Surrogate-model predictions

At the ML-estimated HSE06 level, Ga substituting for Sn neighboring Mg substituting for Sn in tetragonal rutile SnO2 (remark: shallow levels aren't counted) shows a (1-/2-) charge transition level above the VBM of 1.56 eV.
According to ML-predicted r²SCAN, migration of the Ta interstitial in zinc-blende ZnS (space group F-43m, cubic) (charge state +2) has a migration barrier of 1.22 eV.
At the estimated HSE06 level, As substituting for O neighboring B substituting for Si in alpha-quartz SiO2 shows a pairing energy (positive if bound) for As_O^0 + B_Si^1- -> (As_O–B_Si)^1- of 1.04 eV.
According to surrogate HSE06, In substituting for Al neighboring Si substituting for Al in corundum (Al2O3) has a pairing energy (positive if bound) for In_Al^0 + Si_Al^1- -> (In_Al–Si_Al)^1- of 0.63 eV.
At the estimated HSE06 level, F on N's site next to interstitial Be in wurtzite GaN (space group P63mc) shows a pairing energy (positive if bound) for neutral pair from neutral constituents of 1.22 eV.
According to ML-estimated HSE06, Li substituting for Hf neighboring Lu substituting for Hf in ferroelectric orthorhombic HfO2 has a pairing energy (positive if bound) for neutral pair from neutral constituents of 1.06 eV.
At the ML-estimated HSE06 level, Cl substituting for O neighboring Mo substituting for Ga in monoclinic Ga2O3 shows a pairing energy (positive if bound) for Cl_O^1+ + Mo_Ga^1+ -> (Cl_O–Mo_Ga)^2+ of -0.56 eV.
According to ML-estimated HSE06, N substituting for P neighboring Ta substituting for Ga in GaP has a pairing energy (positive if bound) for N_P^0 + Ta_Ga^2+ -> (N_P–Ta_Ga)^2+ of -0.02 eV.
At the ML-HSE06 level, interstitial Be next to interstitial Cl in diamond cubic Si (space group Fd-3m) shows a pairing energy (positive if bound) for neutral pair from neutral constituents of 1.14 eV.
According to ML-r²SCAN, As migration by the interstitial mechanism in SrTiO3 (space group I4/mcm) (tetragonal, charge +3) has a migration barrier of 1.13 eV.
According to surrogate HSE06, C substituting for Hf neighboring Si substituting for Zr in HfZrO4 (space group Pc, monoclinic) (long-range-ordered alloy) has a pairing energy (positive if bound) for C_Hf^0 + Si_Zr^1+ -> (C_Hf–Si_Zr)^1+ of 1.26 eV.
At the estimated HSE06 level, Sn substituting for Ge neighboring a Ge vacancy defect in zinc-blende SiGe (space group F-43m, cubic) (long-range-ordered alloy) shows a pairing energy (positive if bound) for Sn_Ge^0 + v_Ge^2- -> (Sn_Ge–v_Ge)^2- of 0.53 eV.
At the surrogate HSE06 level, In on Zr's site next to Ta on Zr's site in monoclinic ZrO2 (space group P21/c) shows a pairing energy (positive if bound) for neutral pair from neutral constituents of 4.26 eV.
According to estimated HSE06, In substituting for C neighboring O substituting for C in 4H-SiC (space group P63mc, hexagonal) has a pairing energy (positive if bound) for In_C^1- + O_C^2+ -> (In_C–O_C)^1+ of 1.73 eV.
At the ML-predicted HSE06 level, Mg substituting for W neighboring a W vacancy defect in tungstenite (WS2) (space group P63/mmc, hexagonal) shows a pairing energy (positive if bound) for Mg_W^0 + v_W^0 -> (Mg_W–v_W)^0 of 2.05 eV.
At the ML-estimated HSE06 level, P on N's site next to Ta on Si's site in beta-Si3N4 (space group P63/m) (remark: shallow levels aren't counted) shows a (1-/3-) charge transition level above the VBM of 5.38 eV.